{"formula": "glassy As22Se78", "xc": "an ML model of a learned potential", "specific mass [g/cm3]": 4.2}
{"formula": "glassy 78SiO2-12.2La2O3-9.8Y2O3 (mol%)", "xc": "an ML model of a learned potential", "specific mass [g/cm3]": 3.6}
{"formula": "amorphous Sb48Ge8S44", "xc": "an ML model of a learned potential", "specific mass [g/cm3]": 4.5}
{"formula": "glassy Sb27Te73", "xc": "an ML model of a learned potential", "specific mass [g/cm3]": 6.1}
{"formula": "amorphous As63Ta27Ti10 oxynitride with 19% N", "xc": "an ML model of a learned potential", "specific mass [g/cm3]": 5.0}
{"formula": "glassy As44Ga12Se32S12", "xc": "an ML model of a learned potential", "specific mass [g/cm3]": 4.3}
{"formula": "amorphous Si85Sc15 oxynitride with 35% N", "xc": "an ML model of a learned potential", "specific mass [g/cm3]": 2.7}
{"formula": "glassy Si0.61Al0.26Y0.13O1.203N0.401", "xc": "an ML model of a learned potential", "specific mass [g/cm3]": 3.0}
{"formula": "glassy Ga21Ge11Te68", "xc": "an ML model of a learned potential", "specific mass [g/cm3]": 5.3}
{"formula": "glassy Si63S37", "xc": "an ML model of a learned potential", "specific mass [g/cm3]": 2.5}
{"formula": "glassy Si0.62Ta0.38O1.999N0.128", "xc": "an ML model of a learned potential", "specific mass [g/cm3]": 4.1}
{"formula": "glassy Sb36As5Te41S18", "xc": "an ML model of a learned potential", "specific mass [g/cm3]": 5.5}
{"formula": "glassy Ge36As28Se23Te13", "xc": "an ML model of a learned potential", "specific mass [g/cm3]": 4.8}
{"formula": "amorphous Ge39As15Se46", "xc": "an ML model of a learned potential", "specific mass [g/cm3]": 4.6}
{"formula": "glassy 67SiO2-23.1SrO-9.9Al2O3 (mol%)", "xc": "an ML model of a learned potential", "specific mass [g/cm3]": 2.8}
{"formula": "glassy 54.8La2O3-37.5Al2O3-7.7TiO2 (mol%)", "xc": "an ML model of a learned potential", "specific mass [g/cm3]": 5.0}
{"formula": "glassy 51SiO2-49MgO (mol%)", "xc": "an ML model of a learned potential", "specific mass [g/cm3]": 2.6}
{"formula": "glassy Si9Sb6Ga5Te80", "xc": "an ML model of a learned potential", "specific mass [g/cm3]": 5.4}
{"formula": "amorphous Se78Ta16Y6 oxynitride with 25% N", "xc": "an ML model of a learned potential", "specific mass [g/cm3]": 4.6}
{"formula": "amorphous Si39Y34Al27 oxynitride with 25% N", "xc": "an ML model of a learned potential", "specific mass [g/cm3]": 3.7}
{"formula": "amorphous Ga74Sc12Y7Al7 oxide", "xc": "an ML model of a learned potential", "specific mass [g/cm3]": 4.2}
{"formula": "glassy Ge48Ga15S37", "xc": "an ML model of a learned potential", "specific mass [g/cm3]": 4.0}
{"formula": "glassy Ge35Ga15Si7Se30S13", "xc": "an ML model of a learned potential", "specific mass [g/cm3]": 4.3}
{"formula": "glassy Ge41Se59", "xc": "an ML model of a learned potential", "specific mass [g/cm3]": 4.4}